Surrogate-model predictions for known or invented materials (not simulated directly).

Formula, Symmetry, Case, Method, Remark, Result
"hexagonal TaB2 (10-12)/cubic HfO2 (110) interface, fit 2", -, -, ML-r²SCAN+rVV10, this method failed a lab check, work of separation 2.53 J/m²
amorphous Sc0.9Nd0.1O1.29N0.14 on 4H-SiC, -, -, ML-r²SCAN with hybrid band edges, a learned potential made the glass; this method failed a lab check; 4f levels left out, electron barrier 0.37 eV
scandium tin sulfide Sc2SnS5, Pbam, Co dopant on a Sc site (Co(Sc)), ML-DFT-HSE06, further charges may be stable, transition level above valence band (0/-1) 0.53 eV
intermetallic SrPt4Li2Al, R-3m, -, ML-DFT-r2SCAN, -, plasma frequency 4.52 eV
wolframite InNbO4 (110) on hexagonal InGaO3 (11-20), -, -, ML-r²SCAN+rVV10 with HSE06 band edges, -, valence offset (film less substrate) -0.37 eV
amorphous SnSiAsTe (atomic ratio Sn:Si:As:Te = 7:23:27:43), -, -, ML-r²SCAN+rVV10, a learned potential made the glass, density 4.77 g/cm³
LaZnB5O10, P21/c, -, ML-DFT-r2SCAN, -, formation energy -2.75 eV per atom
amorphous SiO2/HfO2 with an oxide layer of 75% Tm and 25% Mg, -, -, ML-DFT-r2SCAN, a learned potential made the glass; this method failed a lab check; the HfO2 is largely crystalline, threshold shift -0.273 V
La4B4Cl5, C2/m, -, ML-r²SCAN+rVV10, -, bulk modulus 38.4 GPa
trirutile MgTa2O6 (100) on rhombohedral RbLaO2 (10-14), -, -, ML-r²SCAN+rVV10 with HSE06 band edges, -, valence offset (film less substrate) -2.47 eV
SrCa7Te8O32, P21, -, ML-r²SCAN and PBEsol, -, electronic permittivity 3.73
amorphous SiSbSe (atomic ratio Si:Sb:Se = 16:4:80), -, -, ML-r²SCAN with HSE06's shift, a learned potential made the glass; this method failed a lab check, estimated Tauc gap 1.63 eV